Surrogate-model predictions

At the ML-estimated HSE06 level, Na on Ga's site next to interstitial Be in wurtzite GaN [P63mc] shows a binding energy (positive if they attract) (Na_Ga(-2) + Be_i(+2) → Na_Ga–Be_i(0)) of 3.04 eV.
At the ML-estimated HSE06 level, the (I_{Si}–Liᵢ) defect complex in zinc-blende Si₀.₅Ge₀.₅ (modeled as an ordered alloy) shows a binding energy (positive if they attract) (Fermi level at the valence band's top) of -0.61 eV.
According to ML-predicted HSE06, B on Ge's site next to P on O's site in rutile GeO2 [P42/mnm] (remark: shallow levels aren't counted) has a transition level above valence band (+2/0) of 2.04 eV.
At the surrogate HSE06 level, the (Cu_{Hf}–N_{O}) defect complex in hafnon (HfSiO₄) shows a binding energy (positive if they attract) (Cu_Hf(-3) + N_O(-1) → Cu_Hf–N_O(-4)) of -1.15 eV.
According to surrogate HSE06, the (Al_{Ti}–Y_{Ti}) defect complex in anatase TiO₂ (remark: shallow levels aren't counted) has a transition level above valence band (0/-2) of 1.25 eV.
According to ML-HSE06, the (Alᵢ–Beᵢ) defect complex in theta-Al₂O₃ (remark: shallow levels aren't counted) has a transition level above valence band (+1/-1) of 6.25 eV.
According to ML-predicted HSE06, the (N_{S}–Y_{Zn}) defect complex in sphalerite (ZnS) has a binding energy (positive if they attract) (N_S(-1) + Y_Zn(+1) → N_S–Y_Zn(0)) of 0.97 eV.
According to estimated HSE06, S incorporated on the Si sublattice paired with vanadium incorporated on the Si sublattice in 4H-SiC has a binding energy (positive if they attract) (S_Si(+2) + vanadium_Si(0) → S_Si–vanadium_Si(+2)) of 0.25 eV.
At the ML-estimated HSE06 level, the (Au_{C}–Mg_{C}) defect complex in diamond (C) (remark: shallow levels aren't counted) shows a transition level above valence band (-2/-3) of 5.2 eV.
At the estimated HSE06 level, the (Y_{Hf}–Oᵢ) defect complex in monoclinic HfO₂ [P2₁/c] (remark: shallow levels aren't counted) shows a transition level below conduction band (0/-1) of 4.48 eV.
According to ML-HSE06, the (P_{O}–Fᵢ) defect complex in beta-Ga₂O₃ has a binding energy (positive if they attract) (P_O(+3) + F_i(-1) → P_O–F_i(+2)) of 2.16 eV.
According to surrogate HSE06, Va_{Te}-mediated S_{Te} diffusion in zinc-blende CdTe [F-43m] (+2 charge state) has a migration barrier of 1.15 eV.